Estimates for ideal, clean interfaces

crystal & theory & remark & result \\
\hline
film of B2 YAg(110) on hcp Lu(10$\bar{1}$1) & ML-r2SCAN+rVV10 & - & interface separation energy 2.24 J m-2 \\
Zr(0001)–V-terminated V$_{3}$Si(001) interface & ML-r2SCAN+rVV10 & this method has passed no lab check, and failed one on pairs that react & work of interfacial separation per unit area 3.96 J m-2 \\
film of TaN(10$\bar{1}$1) [P$\bar{6}$m2] on orthorhombic CoGe$_{2}$(201) & ML-r2SCAN+rVV10 & - & interface separation energy 3.78 J m-2 \\
Fm-3m Co(111) on P42/mnm MoO2(100) & ML-r2SCAN+rVV10 & - & interface separation energy 1.92 J m-2 \\